Estimates from a network trained on simulations for known or invented materials (not simulated directly).

orthorhombic Ca3SiO (110)/cubic BeS (111)A, lattice match 3 by ML-r2SCAN+rVV10 -> shortest interatomic distance across the interface 2.14 angstrom
trigonal SrMg2Bi2 (0001)/cubic PtSn2 (110) by ML-r2SCAN+rVV10 -> shortest interatomic distance across the interface 2.69 angstrom
hexagonal InN (10-10)/rhombohedral YOF (0001) by ML-r2SCAN+rVV10 -> shortest interatomic distance across the interface 2.28 angstrom
α-BaCu2Se2 (101)/cubic ZnSe (111)A, lattice match 2 by ML-r2SCAN+rVV10 -> shortest interatomic distance across the interface 2.42 angstrom